Within ML-PBE0, Cu<sub>2</sub>HfS<sub>5</sub>Sr<sub>2</sub> (C2/m) (remark: without LO-TO splitting) is found to have a highest Γ-point phonon frequency of 339 cm-1. Cs<sub>3</sub>F<sub>7</sub>Tc (P4/mbm) was studied in ML-r²SCAN (remark: without LO-TO splitting), where its highest Γ-point phonon frequency equals 591 cm-1. Ca<sub>2</sub>CdHg<sub>3</sub>O<sub>6</sub> (Immm) was studied in ML-r²SCAN (remark: without LO-TO splitting), where its highest Γ-point phonon frequency equals 624 cm-1. Within ML-r²SCAN, AgHfO<sub>5</sub>P (C2/c) (remark: without LO-TO splitting) is found to have a highest Γ-point phonon frequency of 1089 cm-1. Within ML-r²SCAN, AgAuLa (P6<sub>3</sub>mc) (remark: without LO-TO splitting) is found to have a highest Γ-point phonon frequency of 134 cm-1. B<sub>2</sub>Pd<sub>7</sub>RuSn<sub>2</sub> (P4mm) was studied in ML-r²SCAN (remark: without LO-TO splitting), where its highest Γ-point phonon frequency equals 526 cm-1. ScAu (Pm-3m) was studied in ML-r²SCAN (remark: without LO-TO splitting), where its highest Γ-point phonon frequency equals 172 cm-1. Within ML-r2SCAN+U, CdLa<sub>2</sub>O<sub>6</sub>Ru (Cmc2<sub>1</sub>) (remark: without LO-TO splitting) is found to have a highest Γ-point phonon frequency of 666 cm-1.